Estimated by a model fitted to DFT

## m-HfO2, Sr_Hf-Fe_i pair
ML-estimated HSE06 results
remark: shallow levels aren't counted
transition level above valence band (+3/+2): 0.18 eV